Estimates, from a fitted model

# ML-estimated heat of formation [eV/atom]; ML-estimated Debye temperature Θ_D [K]
Ge1 Zr2 (I4/mcm) = -0.8 400
lutetium bromide (LuBr₃) = -2.1 140
Al3 Ru1 = -0.53 490
CeHTe = -1.4 260
Bi2 Os1 = 0.20 190
K3FeF6 = -2.9 330
Ba1 F5 = -2.1 210
arsenic nitride (AsN) = 0.16 350
Cs3 Ga1 H6 = -0.30 160
H2 O3 Rb1 Sb1 (P2₁/c) = -1.4 220
Sb₀.₉₄Au₀.₀₆I₃ = -0.25 110
Cs2RbErBr6 = -2.2 130
Ce2 O4 Sr1 = -3.6 360
potassium tetrachloroborate (KBCl₄) (Pnma) = -1.6 180
Ca1 Cd2 = -0.32 220
dititanium oxide (Ti₂O) (P3̄m1) = -2.0 630
Ge3Sb2 = -0.02 250
Br5 Pt1 = -0.34 120
Ca6 Mo1 O8 = -3.1 570
Br3 Cd1 K1 = -1.5 150
Ca₀.₁Mg₀.₉O = -3.1 860
Ca2 Mo1 Ni1 O6 = -2.5 510
Cl9 Se3 Y1 = -1.1 150
Al7 Au3 Co2 = -0.46 360
yttrium monocarbide (YC) = -0.56 460
Tb₀.₀₄Gd₀.₉₆CoS₂.₉₆₈ (Pnma) = -1.4 330
Pt1 Si2 = -0.44 360
F6 Ge1 Pt1 = -2.0 270
C5 V3 = -0.26 860
Ce1 Dy1 = -0.05 140
indium dihydride (InH₂) = 0.23 200
Mg1 O4 Te1 = -1.9 570